Within ML-DFT (r2SCAN), Ba12Br5O10Rb (P4/mmm) is found to have a bulk modulus B of 37.7 GPa.
Within ML-DFT (r2SCAN), Sr2Mn3Ga5 (P-4m2) is found to have a bulk modulus B of 57 GPa.